At the ML-r2SCAN meta-GGA level, PdIn on InAlAs<sub>2</sub>(110) shows an interface energy of 0.78 J/m2. At the ML-HSE06 + spin-orbit coupling level, the AlAs/In<sub>0.4375</sub>Al<sub>0.5625</sub>As<sub>0.1875</sub>P<sub>0.8125</sub> heterojunction, strained to In<sub>0.82</sub>Al<sub>0.18</sub>As (001) (remark: this method failed a lab check) shows a valence band offset E<sub>v</sub>(AlAs) − E<sub>v</sub>(In<sub>0.4375</sub>Al<sub>0.5625</sub>As<sub>0.1875</sub>P<sub>0.8125</sub>) of 0.10 eV. At the ML-r2SCAN+rVV10 level, the KLuS<sub>2</sub>(10-14)/CaMg<sub>2</sub>Bi<sub>2</sub>(0001) interface (remark: this method failed a lab check) shows a work of separation W<sub>sep</sub> of 0.71 J/m2. According to ML-r2SCAN meta-GGA, the (10-14) surface of Ca3SnO (R-3m) has a VBM depth below vacuum of 2.12 eV. According to ML-r2SCAN+rVV10, Sb2TeSeS (P21/c) has an effective mass of electrons of 0.275 m0. According to ML-r2SCAN meta-GGA, amorphous N64Zr36 oxynitride with 20% N (remark: a learned potential made the glass) has a static relative permittivity ε<sub>r</sub> of 12.8. According to ML-DD-RSH-CAM, Ga on V's site in GaVO4 (I-43d) (remark: further charges may be stable) has an E(+/0) - E<sub>VBM</sub> of 3.25 eV. At the ML model of a learned potential level, amorphous Ga<sub>18</sub>Ge<sub>16</sub>Se<sub>11</sub>S<sub>55</sub> shows a specific mass of 3.13 g cm⁻³. According to an ML model of a dielectric-dependent hybrid + spin-orbit coupling, the β-Al<sub>1.25</sub>Ga<sub>0.75</sub>O<sub>3</sub>/β-Al<sub>0.5</sub>Ga<sub>1.5</sub>O<sub>3</sub> heterojunction, strained to β-AlIn<sub>0.25</sub>Ga<sub>0.75</sub>O<sub>3</sub> (001) (remark: this method failed a lab check) has a valence band offset E<sub>v</sub>(β-Al<sub>1.25</sub>Ga<sub>0.75</sub>O<sub>3</sub>) − E<sub>v</sub>(β-Al<sub>0.5</sub>Ga<sub>1.5</sub>O<sub>3</sub>) of -0.21 eV. At the ML-BEEF-vdW, on RPBE's structures level, CrNb<sub>2</sub>Te<sub>2</sub>Se<sub>4</sub>(13-3) surface (Cm, no. 8) shows an energy of adsorption E<sub>ad</sub> of oxygen at the BEEF-vdW level of 0.17 eV. At the ML-r2SCAN+rVV10 with HSE06 band edges level, ZrS(001)/BaHCl(001) (remark: this method failed a lab check) shows a φ<sub>Bn</sub> of 1.31 eV. At the ML-r2SCAN meta-GGA level, Co<sub>77</sub>Hf<sub>12</sub>La<sub>11</sub> glass (remark: a learned potential made the glass; the modulus is about 15% above a fully relaxed glass's) shows a Young modulus of 98 GPa. At the ML-r2SCAN meta-GGA level, RbK2GdF6 (C2/m, No. 12) shows an effective mass of electrons of 0.60 m0. According to ML-r2SCAN+rVV10, amorphous In65Zn19Si16 oxide (remark: a learned potential made the glass) has a gravimetric density of 5.98 g cm⁻³. According to ML-r2SCAN meta-GGA, Cu at infinite dilution in titanium (Ti) (P6<sub>3</sub>/mmc, no. 194) has an E<sub>sol</sub> relative to the pure solute element of 0.38 eV. According to ML-r2SCAN meta-GGA, Sr2Ca2MgZnF12 (P-31c) (at 300 K) has an isotopically pure κ<sub>ph</sub> of 2.67 W/(m K). According to ML-r2SCAN meta-GGA, a Mn<sub>3</sub>Lu/amorphous ZrO<sub>2</sub> stack, interfacial oxygen 7 nm⁻² (remark: a learned potential made the glass; this method failed a lab check) has an effective work function of the metal on the dielectric of 3.74 eV. At the ML-r2SCAN+rVV10 with HSE06 band edges level, Bi<sub>2</sub>In<sub>4</sub>S<sub>9</sub>(001)/Mg<sub>2</sub>NF(001) shows a valence band offset E<sub>v</sub>(Bi<sub>2</sub>In<sub>4</sub>S<sub>9</sub>) − E<sub>v</sub>(Mg<sub>2</sub>NF) of -0.22 eV. According to ML-r2SCAN with HSE06 band edges, F incorporated on the O sublattice (F<sub>O</sub>) in barium metavanadate (BaV<sub>2</sub>O<sub>6</sub>) (C2/m, no. 12) (under the most favorable growth conditions for the defect) (remark: further charges may be stable) has a formation energy with the Fermi level at midgap of -0.08 eV. According to ML-r2SCAN+rVV10, the neutral Te vacancy (V<sub>Te</sub>) in TeSe (P1, no. 1) (Te-rich conditions) has an E<sub>form</sub> of 1.04 eV. According to ML-r2SCAN meta-GGA, MnCoNiAl(112) surface (Pmmm, no. 47) has an E<sub>surf</sub> of 2.20 J/m2. According to ML-r2SCAN meta-GGA, CaCoGa5 (P4/mmm) has an unscreened plasma frequency of 4.65 eV. At the ML-DD-r2SCANH level, HfNiGe (F-43m, no. 216) shows an estimated band-gap energy of 0.72 eV. At the ML-r2SCAN meta-GGA level, a crystalline NbYC<sub>2</sub>/amorphous ZrO<sub>2</sub> stack, interfacial oxygen 4.5 nm⁻² (remark: a learned potential made the glass) shows a work of adhesion W<sub>ad</sub> for rigid separation of 3.77 J/m2. At the ML-r2SCAN meta-GGA level, Rb2NiSe3 (I4/mmm) shows a shear modulus G of 10.6 GPa. According to ML-r2SCAN+rVV10, Ga<sub>96</sub>Ge<sub>4</sub> glass (remark: a learned potential made the glass) has an energy of formation ΔE<sub>f</sub> of 0.09 eV atom⁻¹. At the ML-r2SCAN meta-GGA level, Sr3YBrCl2O3 (P3m1) shows an effective mass of electrons of 0.54 m0. At the ML-r2SCAN meta-GGA level, the (010) surface of Zr3Pt2CuIn2Sb (Amm2) shows an E<sub>surf</sub> of 1.41 J/m2. According to ML-r2SCAN meta-GGA, CsTaWO<sub>6</sub>(110) surface (Imma, no. 74) has a VBM depth below vacuum of 5.88 eV. At the ML-r2SCAN meta-GGA level, the neutral S vacancy (V<sub>S</sub>) in Zr<sub>2</sub>P<sub>2</sub>S (P-3m1, no. 164) (S-rich conditions) shows an E<sub>form</sub> of 3.60 eV. At the ML-r2SCAN meta-GGA level, a dilute Ag solute in Au (Fm-3m) shows an E<sub>sol</sub> relative to the pure solute element of -0.20 eV. At the ML-HSE06+D3 level, PbYF<sub>5</sub> (P4/nmm, no. 129) shows a ΔE<sub>f</sub> of -3.54 eV atom⁻¹.